Estimated by a model fitted to DFT

Task: estimate the ML-predicted HSE06 result for Mg on Hf's site next to Mg on Zr's site in Hf0.5Zr0.5O2 in hafnia's polar orthorhombic form, with Hf and Zr in alternate (001) planes.
Answer: energy gain upon Mg_Hf(+1) + Mg_Zr(0) → Mg_Hf–Mg_Zr(+1) 1.39 eV

Task: estimate the surrogate HSE06 result for the Se_O-Sr_Hf pair in monoclinic HfO2 in P21/c.
Answer: binding energy of the pair in charge state +4 3.29 eV

Task: estimate the ML-predicted r2SCAN result for interstitial Sc diffusion in Si3N4 in P63/m (β-phase, charge +1).
Answer: kinetic barrier to long-range diffusion 0.44 eV

Q: What does estimated HSE06 give for a nearest-neighbor pair of Re at a Si site and a B_Zr substitution in zircon, ZrSiO4 (remark: shallow levels aren't counted)?
A: The energy of the -1/-2 transition above the valence band top is 5.39 eV.

Q: What does estimated HSE06 give for substitutional Be on the Ga sublattice diffusing with a Ga vacancy, q = -4 in zinc-blende GaP?
A: The migration barrier is 2.08 eV.

Q: What does ML-predicted HSE06 give for an extra, interstitial Li atom paired with a Ni_i interstitial in α-Al2O3 (remark: shallow levels aren't counted)?
A: The energy of the 0/-1 transition above the valence band top is 7.47 eV.

Task: estimate the ML-HSE06 result for a nearest-neighbor pair of an O atom at an interstitial site and substitutional Te on the N sublattice in wurtzite GaN (remark: shallow levels aren't counted).
Answer: +1/-1 level, VBM-referenced 1.99 eV

Task: estimate the ML-estimated r2SCAN result for Co migration by the interstitial mechanism in ZrO2 in P21/c (monoclinic, charge +1).
Answer: hopping barrier for long-range diffusion 2.85 eV

Task: estimate the estimated HSE06 result for the 1NN complex of a single P atom replacing Al with Y substituting for Al in wurtzite AlN.
Answer: binding energy of the pair in charge state -2 0.73 eV

Task: estimate the ML-HSE06 result for B on the Si sublattice as a nearest neighbour of the Sb-on-Hf substitution in hafnon, HfSiO4 (remark: shallow levels aren't counted).
Answer: ε(-2/-3) referenced to the valence band edge 6.83 eV

Task: estimate the surrogate HSE06 result for Cu substituting for La with Be substituting for La as its nearest neighbour in A-type La2O3.
Answer: binding energy for Be_La(-1) + Cu_La(-1) → Be_La–Cu_La(-2) 0.39 eV

Q: What does ML-estimated HSE06 give for a Li_i interstitial beside Se in place of one Ge atom in diamond-cubic Ge?
A: The binding energy (positive if they attract) (Se_Ge(+2) + Li_i(+1) → Se_Ge–Li_i(+3)) is -0.55 eV.

Task: estimate the estimated HSE06 result for the 1NN complex of interstitial Se with Nb substituting for W in bulk 2H-WSe2.
Answer: binding energy with the Fermi level at mid-gap 0.14 eV

Task: estimate the estimated HSE06 result for the Ge_Ga-P_Ga pair in β-Ga2O3.
Answer: neutral binding energy 0.19 eV

Task: estimate the surrogate r2SCAN result for the Y_Cu-V_Cu pair in Cu in Fm-3m (fcc).
Answer: diffusion barrier 1.02 eV

Q: What does estimated HSE give for a defect pair of I on the O site and an interstitial vanadium atom in Ga1 In1 O4 Zn1 in P2/m (ordered alloy phase)?
A: The binding energy (positive if they attract) (I_O(+1) + vanadium_i(0) → I_O–vanadium_i(+1)) is 0.28 eV.

Task: estimate the estimated HSE06 result for Y migration by the vacancy mechanism in CdTe in F-43m (zinc-blende, on Cd's site, paired with a vacancy of Cd, charge -1).
Answer: diffusion barrier 1.33 eV

Task: estimate the ML-estimated HSE06 result for a B atom occupying a C site paired with an extra, interstitial K atom in 3C-SiC.
Answer: binding energy for B_C(0) + K_i(+1) → B_C–K_i(+1) 0.5 eV

Q: What does ML-r2SCAN give for F on the S site paired with a S vacancy in charge state -1 in ZnS in F-43m (zinc-blende)?
A: The long-range migration barrier is 2.62 eV.

Q: What does ML-r2SCAN give for Sb hopping via vacancies in TiSi2 in Fddd (C54, on Si's site, paired with a vacancy of Si)?
A: The long-range migration barrier is 1.07 eV.

Q: What does ML-predicted HSE06 give for the Re_In-V_In pair in ZB InP (remark: shallow levels aren't counted)?
A: The transition level above valence band (0/-1) is 0.48 eV.

Task: estimate the estimated HSE06 result for the Ge-on-Al substitution immediately neighbouring one O atom in place of a host Al atom in rhombohedral LaAlO3.
Answer: binding energy with pair and constituents neutral 1.97 eV

Task: estimate the ML-HSE06 result for the Na interstitial adjacent to the O vacancy in alpha-quartz SiO2 in P3221.
Answer: binding energy of the pair in charge state +1 -0.02 eV

Q: What does estimated r2SCAN give for Se substituting Al and migrating via a Al vacancy in Al in Fm-3m (fcc)?
A: The diffusion barrier is 1.1 eV.